Machine-learning estimates, not calculations

crystal, functional, remark, interface separation energy [J/m^2]
I4/mmm Mn3Ga(001) covered by Pnma TiB(101), estimated r2SCAN+rVV10, -, 4.28
Fm-3m Pt(111) covered by Pnnm CrB4(001), estimated r2SCAN+rVV10, -, 4.61
R-3m Ti5Al2C3(0001) covered by Fm-3m ScSe(100), estimated r2SCAN+rVV10, -, 2.46
Pm-3m ScAl3(100) on P4/mmm NbRu(101), estimated r2SCAN+rVV10, -, 3.84
I4/mmm PbF4(001) covered by P4/nmm BaHCl(001), estimated r2SCAN+rVV10, -, 0.86
Fm-3m Xe(111) covered by R-3c TeO3(0001), estimated r2SCAN+rVV10, -, 0.23
P-3m1 SrMg2N2(0001) on Pnma BaI2(001), estimated r2SCAN+rVV10, -, 0.43
P4_2/mnm CrO2(110) covered by Immm V3B4(110), estimated r2SCAN+rVV10, -, 3.26
P42/mnm CrO2(110) on P63/mmc Sr(10-11), estimated r2SCAN+rVV10, -, 3.36
P6_3/mmc Zr2InN(0001) covered by Pm-3m NbIr3(111), estimated r2SCAN+rVV10, -, 5.37
R-3m Y2C(0001) covered by P4/mmm MnIr(112), estimated r2SCAN+rVV10, -, 3.2
P6_3/mmc Co(0001) covered by P4_2/mnm MoO2(100), estimated r2SCAN+rVV10, -, 1.91
P4_2/mnm TaO2(110) covered by I4/m Ti5Te4(110), estimated r2SCAN+rVV10, -, 1.28
P63/mmc Sr(0001) on Fm-3m CeO2(111), estimated r2SCAN+rVV10, this method failed a lab check: work of separation, 1.86
C2/m TaAs2(10-1) on Fm-3m ThGe(100), estimated r2SCAN+rVV10, -, 1.46
Fm-3m Co(111) on R-3m SrCN2(11-20), estimated r2SCAN+rVV10, this method failed a lab check: work of separation, 0.64